This document contains no calculations or measurements, only machine-learned estimates of what each named method would give. Some random noise has been added.

For a system consisting of the hydrogen–sodium complex (H_i–Na_Ge) in zinc-blende SiGe (F-43m, long-range-ordered alloy), the ML-DFT-HSE06 binding energy (positive if they attract) (between neutral defects) is 2.4 eV.
Question: For substitutional Cd complexed with Ta at an interstitial site in Si-I, what is the binding energy of the complex (neutral pair from neutral constituents, positive = bound) in ML-DFT-HSE06? Answer: 1.8 eV.
For reference, the ML-DFT-HSE06 pair binding energy for neutral pair from neutral constituents (positive if bound) for the complex formed by Pd on a lattice site and Ni on a lattice site in diamond cubic Si (Fd3̄m, No. 227) is about 0.8 eV.
For the binding energy (positive if they attract) (between neutral defects) of Si on Ge's site next to W on Ge's site in diamond-cubic Ge (Fd-3m), ML-DFT-HSE06 yields 0.1 eV.
Next is the (As_Ge–Fe_Si) defect complex in zincblende SiGe (F-43m, ordered alloy), where ML-DFT-HSE06 puts the binding energy (positive if they attract) (between neutral defects) at 1.9 eV.
Based on ML-DFT-HSE06, the E_b for neutral defects (energy cost of separating the pair) for interstitial hafnium next to a substitutional lanthanum dopant (Hfᵢ–La_Si) in silicon (Si) is estimated at 2.3 eV.
Based on ML-DFT-HSE06, the pair binding energy for neutral defects (positive if bound) for a substitutional Pd impurity at the Ge site next to a substitutional Sn impurity at the Si site in zinc-blende SiGe (alloy with ordered site occupancy) is estimated at 0.19 eV.
For S on Si's site next to Zr on Si's site in diamond cubic Si (Fd-3m), ML-DFT-HSE06 gives the pairing energy (neutral defects, energy cost of separating the pair) as about 1.9 eV.
Note on the complex formed by tantalum in an interstitial position and cobalt in an interstitial position (Taᵢ–Coᵢ) in Si-I: E_bind for neutral defects (positive means attraction) with ML-DFT-HSE06 is 1.53 eV.
Question: For a single PBV defect in Si-I, what is the total binding energy (energy released on assembling the neutral cluster from isolated neutral defects) in ML-DFT-HSE06? Answer: 2.5 eV.
The ML-DFT-HSE06 functional places the Eb for neutral pair from neutral constituents (positive means attraction) for a palladium–yttrium defect pair (Pd_{Ge}–Y_{Ge}) in zinc blende SiGe (ordered alloy structure) at about 1.6 eV.
The ML-DFT-HSE06 data give the complex binding energy for neutral defects (> 0 is attractive) for the Cu(i)–Ni(i) complex in zinc-blende SiGe (ordered alloy phase) as 0.5 eV.
Estimated vacancy-dopant cluster binding energy (amount by which the neutral cluster lies below all its isolated neutral parts) for a vacancy decorated with two Sn and two N on adjacent substitutional sites in Si (ML-DFT-HSE06): 6.3 eV.
For the stepwise interstitial binding energy of the dopant-decorated vacancy As3V in diamond-cubic germanium (#227) with a single Ti interstitial attached (remark: all defects neutral), ML-DFT-HSE06 yields about 2.66 eV.
ML-DFT-HSE06 | a dopant-vacancy complex of composition ZnSe2V in Ge | cluster binding energy (isolated neutral vacancy and dopants minus the neutral cluster) | 4.8 eV
The short answer is that the ML-DFT-HSE06 complex binding energy for neutral defects (positive = bound) for a defect pair of substitutional Ru and Zn in an interstitial position in diamond-cubic germanium (Fd-3m) is 1.66 eV.
The value we adopt for the ML-DFT-HSE06 binding energy (positive if they attract) (between neutral defects) of Pt on Si's site next to Sc on Si's site in zinc-blende SiGe (F-43m, an ordered alloy) is 0.83 eV.
Applied to the C-Ru pair (C_Ge–Ru_Si) in zinc-blende SiGe (F-43m, ordered alloy), ML-DFT-HSE06 gives the complex binding energy for neutral pair from neutral constituents (energy cost of separating the pair) as about 0.28 eV.
